Surrogate-model predictions

* HfSi2(021) (Cmcm)/SrHg(110) (Pm-3m): ML-r²SCAN+rVV10 work of separation 1.77 J/m²
* Fm-3m ScS(100) on P6/mmm MgB2(0001): ML-r²SCAN+rVV10 work of separation 3.09 J/m²
* P42/mcm AgTaF6(001) on P42/mnm Bi2MgO6(100): ML-r²SCAN+rVV10 work of separation 0.8 J/m²
* TiTe2(0001) (P-3m1)/RbO(011) (Immm): ML-r²SCAN+rVV10 (remark: this method failed a lab check: work of separation) work of separation 0.37 J/m²
* Ir3Si(001) (I4/mcm)/HfS2(0001) (P-3m1): ML-r²SCAN+rVV10 (remark: this method failed a lab check: work of separation) work of separation 1.24 J/m²
* MoTe2(001) (P21/m)/NbSb2(001) (C2/m): ML-r²SCAN+rVV10 work of separation 1.19 J/m²
* SrS2(001) (I4/mcm)/TiPtSn(100) (F-43m): ML-r²SCAN+rVV10 work of separation 2.67 J/m²
* ErMg(110) (Pm-3m)/PrCd(111) (Pm-3m): ML-r²SCAN+rVV10 work of separation 1.83 J/m²
* I4/mcm Hf2Si(211) on Pbcn Mo2C(101): ML-r²SCAN+rVV10 work of separation 4.23 J/m²
* K2Te(111) (Fm-3m)/Co3O4(111) (Fd-3m): ML-r²SCAN+rVV10 work of separation 1.17 J/m²
* Pm-3m TbMg(100) on P63mc GaN(11-20): ML-r²SCAN+rVV10 (remark: this method failed a lab check: work of separation) work of separation 3.38 J/m²
* Hf(0001) on BaO-ended BaZrO3(001) (cubic perovskite structure): ML-r²SCAN+rVV10 (remark: this method failed a lab check: a work of adhesion's change between two substrates) work of separation 1.23 J/m²